# Surrogate-model predictions for real and hypothetical materials (not first-principles results)

Ge1 O4 Zr1 [Cmmm, no. 65], point defect Vac_Zr^{×}, zirconium-rich environment by ML-r²SCAN -> formation enthalpy 15.7 eV
Cl7 Hg3 K2 O5 [C2/c, no. 15], point defect Vac_O^{×}, oxygen-rich environment by ML-r²SCAN -> formation enthalpy 0.5 eV